Surrogate-model predictions

* monoclinic HfO2, carbon–barium defect pair (C(i)–Ba(Hf)): ML-estimated HSE06 binding energy (positive if they attract) (Ba_Hf(-2) + C_i(0) → Ba_Hf–C_i(-2)) 0.93 eV
* 4H-SiC, fluorine–boron defect pair (F(Si)–B(Si)): ML-HSE06 binding energy (positive if they attract) (B_Si(-1) + F_Si(+3) → B_Si–F_Si(+2)) 1.89 eV
* θ-Al2O3 (space group C2/m, monoclinic), nickel–zirconium defect pair (Ni(i)–Zr(Al)): ML-estimated HSE06 (remark: shallow levels aren't counted) transition level above valence band (0/-1) 5.67 eV
* Si, beryllium–carbon defect pair (Be(i)–C(Si)): estimated HSE06 binding energy (positive if they attract) (C_Si(0) + Be_i(+1) → C_Si–Be_i(+1)) 0.37 eV
* GaN, zinc–cadmium defect pair (Zn(Ga)–Cd(Ga)): ML-HSE06 binding energy (positive if they attract) (between neutral defects) 0.36 eV